ZrNiAs₂ [No. 122] was studied in ML-r2SCAN meta-GGA, where its enthalpy of formation equals -0.7 eV per atom.

Within ML-r2SCAN meta-GGA, amorphous Ti85Sn15 oxide (remark: a learned potential made the glass) is found to have a static dielectric constant of 28.

Within ML-r2SCAN meta-GGA, PdGa₂S₄ [No. 13] is found to have a bulk modulus K of 29 GPa.

Within ML-r2SCAN meta-GGA, one antimony and one gallium atom with their lattice sites swapped in SrRh₆Ga₃Sb [No. 1] (charge: 0) is found to have a ΔE for site exchange of a nearby atom pair of 0.5 eV.

Within ML-r²SCAN+rVV10 with HSE06 band edges, 1L InSe contacted by TiC (100) (remark: this method failed a lab check) is found to have an electron injection barrier of 0.5 eV.

Ca₆As₂Se₃ [No. 154] (temperature: 300) was studied in ML-r²SCAN+rVV10, where its isotope-pure κph at T = 300 K, averaged over directions (BTE, r2SCAN) equals 2.0 W m-1 K-1.

CaMg₂Th₂O₇ [No. 36] was studied in ML-r2SCAN meta-GGA, where its enthalpy of formation equals -3.5 eV per atom.

LiBaB9O15 [R3c] was studied in ML-r²SCAN+U and HSE06, where its high-frequency dielectric constant ε∞ equals 2.3.

MoCuGeAs₃ [No. 156] was studied in ML-r²SCAN+rVV10, where its bulk modulus K equals 103 GPa.

The N self-interstitial in Mg(SCN)₂ [No. 15] was studied in ML-r²SCAN with HSE06 band edges (remark: further charges may be stable), where its (0/−) defect level above the top of the valence band equals 2.1 eV.

the B2 PrMg (110)/rhombohedral Sb₂Te₃ (0001) interface was studied in ML-r²SCAN+rVV10 with HSE06 band edges (remark: this method failed a lab check; 4f levels left out), where its electron injection barrier equals -0.2 eV.

Within ML-r2SCAN meta-GGA, KLa₃SiBi₂ [No. 71] is found to have a rigidity modulus of 18 GPa.

the Ti₂CuHf₃ (11-23) surface [No. 166] was studied in ML-r2SCAN meta-GGA, where its electron work function equals 3.9 eV.

Within ML-r2SCAN meta-GGA, Ta2MgNi6Zn7Si2 [C2/m] is found to have a resistivity ρ at 300 K of 31 μΩ-cm.

Within ML-r2SCAN meta-GGA, amorphous As55Zn39Sn6 oxide (remark: a learned potential made the glass) is found to have a static dielectric constant of 11.

Pnma Ca2SiO4(010) on I-42d MgGeAs2(100) was studied in ML-r²SCAN+rVV10 with HSE06 band edges, where its barrier height for holes going from Ca₂SiO₄ to MgGeAs₂ equals -3.2 eV.